Estimates from a network trained on simulations for materials that may not exist (not first-principles results)

When β-(Al0.125Ga0.875)2O3/β-Al1.25In0.25Ga0.5O3 (substrate: β-Al0.5In0.25Ga1.25O3(010)) is calculated with an ML model of a dielectric-dependent hybrid + spin-orbit coupling (remark: this method failed a lab check), the electron barrier from the first layer into the second is 0.50 eV.
We ran an ML model of a dielectric-dependent hybrid + spin-orbit coupling on AgNbO3/SrHf0.25Sn0.75O3 on Ba0.5Ca0.5TiO3(001) (remark: this method failed a lab check) and found that its hole barrier from the first layer into the second is 1.52 eV.
When an YB2(11-20) [P6/mmm] contact on CaF2(111) [Fm-3m] is calculated with ML-r²SCAN+rVV10 with HSE06 band edges (remark: this method failed a lab check), the electron barrier is 2.25 eV.
We ran ML-r²SCAN+rVV10 on orthorhombic SnCuNpSe3 (tin copper neptunium selenide) (Cmcm) and found that its hole mass is 1.50 m_e.
We ran ML-HSE06 hybrid DFT on amorphous Ga0.02Si0.2S0.78 (remark: a learned potential made the glass) and found that its predicted gap without tail states is 3.47 eV.
When GaAs/InAsP (P content 18.75%) (substrate: GaAs(001)) is calculated with ML-HSE06 + spin-orbit coupling (remark: this method failed a lab check), the electron barrier from the first layer into the second is -0.50 eV.
We ran ML-r2SCAN meta-GGA on Lu6PtGe2Si7 (Pm) and found that its bulk modulus is 100 GPa.
When Mg3BN3 (P4/mmm) is calculated with ML-r2SCAN meta-GGA, the mean lattice thermal conductivity with one isotope of each element at 300 K by the Boltzmann equation in r2SCAN is 15.6 W/(m K).
When a rhombohedral Y6Sn5Te9S6(10-11) slab (R-3) is calculated with ML-r2SCAN meta-GGA, the ionization potential is 5.04 eV.
When rhombohedral Rb2BeSiH6 (R-3m) is calculated with ML-r2SCAN meta-GGA, the energy of formation is -0.23 eV per atom.
When monoclinic LiNd2NbO6 (lithium neodymium niobium oxide) (P2_1/c) is calculated with ML-r2SCAN meta-GGA, the static permittivity is 27.4.
We ran ML-r²SCAN+U on TiPa3O9 (Cc) and found that its predicted band gap is 0.98 eV.
We ran ML-HSE06 + spin-orbit coupling on In0.25Al0.1875Ga0.5625As/AlAs0.8125Sb0.1875 on GaAs(110) (remark: this method failed a lab check) and found that its hole barrier from the first layer into the second is 0.18 eV.
We ran ML-HSE06 hybrid DFT on rhombohedral MgTi4V7O16 (magnesium titanium vanadium oxide) (R-3m) and found that its predicted band gap is 1.61 eV.
We ran ML-r2SCAN meta-GGA on BaIn2Ag2Se2S4 (I-42d) and found that its electronic permittivity by r2SCAN is 7.42.
When Cu at the Be position in monoclinic Be2Ge2AsP3 (C2) is calculated with ML-HSE06 hybrid DFT (remark: further charges may be stable), the transition level above valence band (0/-1) is 0.25 eV.